ML estimates for real and hypothetical materials (not first-principles results)

film of TlInS2(0001) on tetragonal BaTiO3(100)
functional: ML-r²SCAN+rVV10 with HSE06 band edges
valence band offset of TlInS2 with respect to BaTiO3: 2.71 eV

CuAu(101) on top of δ-MoN-type MoN(10−10)
functional: ML-r²SCAN+rVV10
remark: this method failed a lab check
work of separation (WoS): 1.97 J/m2

Pd5B2/c-BN(001) interface
functional: ML-r²SCAN
areal energy density of the interface: 4.23 J/m2

ordered Zn0.8Hg0.2Te (space group I-4)
functional: ML-HSEsol
heat of formation: -0.50 eV/atom

a-CrGaO3 on top of 1L-MoTe2
functional: ML-r²SCAN with hybrid band edges
remark: a learned potential made the glass; this method failed a lab check
ΔEc (CrGaO3 relative to MoTe2): 0.46 eV

CsEr2Se2O8F3 (space group Pbcn)
functional: ML-r²SCAN
me*: 0.71 mₑ

RhMgSrGe2 (space group I-4m2)
functional: ML-r²SCAN
estimated energy band gap: 0.00 eV

Cd2BaNa2Ge2 (space group R-3m)
functional: ML-r²SCAN
free-carrier plasma frequency: 1.53 eV

CoCs2Cl4 (space group P21/c)
functional: ML-r²SCAN+U+rVV10 and HSE06
total (electronic + ionic) dielectric constant: 5.63

Ti (space group Im-3m), dilute Pd solute
functional: ML-r²SCAN
dissolution energy from the elemental solute: -1.23 eV

HfBa2PoO6 (space group Fm-3m), (100) slab
functional: ML-r²SCAN
γ_surf: 0.88 J/m2

AcZnLaO4 (space group P21/m)
functional: ML-HSE
estimated energy band gap: 4.19 eV

HfN2S6 (space group R3), 300 K
functional: ML-r²SCAN+rVV10
isotope-pure lattice thermal conductivity (LTC): 2.87 W m-1 K-1

Zn3AgMg2Sb4 (space group P-4m2)
functional: ML-r²SCAN+rVV10
estimated energy band gap: 0.00 eV

ordered Ba0.5Ca0.5O (space group I41/amd), Mn substituting for Ca (Mn_Ca)
functional: ML-DD-RSH-CAM
remark: further charges may be stable
(0/−) defect level above the top of the valence band: 4.70 eV

Mg(0001) on top of matlockite-type LaOBr(001)
functional: ML-r²SCAN+rVV10
remark: this method failed a lab check
work of separation (WoS): 0.19 J/m2